Surrogate-model predictions

According to ML-HSE06, the Ga_Al substitutional defect in the first coordination shell of a single N interstitial in α-Al2O3 has a binding energy (positive if they attract) (Ga_Al(0) + N_i(+2) → Ga_Al–N_i(+2)) of 0.17 eV. According to ML-predicted r2SCAN, the -3 state of N atom at an interstitial site in monoclinic HfO2 has a hopping barrier for long-range diffusion of 2.32 eV. At the ML-estimated HSE06 level, the Li_i defect and the Cu_i defect on neighbouring sites in B4 ZnO (remark: shallow levels aren't counted) shows a E(+3/+2) − E_VBM of 0.38 eV. At the ML-HSE06 level, Ca substituting for Sn paired with an Y atom occupying a Sn site in rutile SnO2 (remark: shallow levels aren't counted) shows a -2/-3 level relative to the VBM of 2.1 eV. At the ML-HSE06 level, Ag on In's site next to F on O's site in crystalline InGaZnO4, with Ga and Zn ordered in rows shows a binding energy (positive if they attract) (between neutral defects) of 3.03 eV. According to ML-r2SCAN, Se_O with a neighbouring V_O carrying total charge 0 in anatase TiO2 has a hopping barrier for long-range diffusion of 2.75 eV. At the ML-predicted r2SCAN level, the +1 state of the N interstitial in rhombohedral YOF shows an activation energy for migration of 1.47 eV. At the ML-HSE06 level, As in interstitial configuration carrying total charge -1 in tetragonal SrTiO3 shows an activation energy for migration of 1.13 eV. At the ML-predicted HSE06 level, Mo in interstitial configuration carrying total charge +3 in InP [F-43m] (zinc-blende) shows a migration enthalpy of 1.83 eV. According to surrogate HSE06, substitutional P on the Zr sublattice paired with Ta in place of one Zr atom in zircon-type ZrSiO4 has a binding energy (positive if they attract) (Fermi level at the valence band's top) of -0.23 eV. At the ML-r2SCAN level, Mn_C + V_C complex carrying total charge +1 in SiC (4H) shows a migration barrier of 5.43 eV. At the ML-estimated HSE06 level, the first-neighbour pair formed by the In_Ga substitutional defect and a single Mo atom replacing Ga in β-Ga2O3 (remark: shallow levels aren't counted) shows a transition level above valence band (+1/0) of 3.14 eV.